About these data: all values are estimated by a machine-learned model of the named method and are neither calculated nor measured. Some random noise has been added.

Estimated relaxed interfacial work of separation for an overlayer of Nb(110) on TiN(110) with a sheet density of 9.1e14 P atoms per cm² at the buried interface (remark: not checked against measurements) (ML-predicted r2SCAN): about 1.8 J m⁻².
If you need the relaxed separation work (lower of the values for leaving the impurity on the film or on the substrate) for an overlayer of Al(111) on MgB-ended MgB₂(101̄4) with 6.8e14 atoms/cm² of N at the buried interface (remark: this method has passed no lab check, and failed one on pairs that react), ML-predicted r2SCAN+rVV10 gives 2.24 J m⁻².
For a system consisting of the TiAl(101)-on-CaZrO₃(001) interface carrying F at an areal density of 4.3 nm^-2 (remark: this method failed a lab check: a work of adhesion's change between two substrates), the ML-predicted r2SCAN+rVV10 relaxed work of separation (cost per unit area of detaching the film, with the impurity on the more favourable face) is 1.57 J m⁻².
For the Pt(111)/MgO(110) interface with 0.38 ML of B (remark: not checked against measurements), we find the ML-predicted r2SCAN interfacial work of separation to be 3.06 J m⁻².
The ML-predicted r2SCAN value of the relaxed work of separation (impurity left on the energetically preferred surface) for an overlayer of K(110) on GaN(101̄0) with Si at an areal density of 10.9 nm^-2 at the buried interface (remark: not checked against measurements) is 1.1 J m⁻².
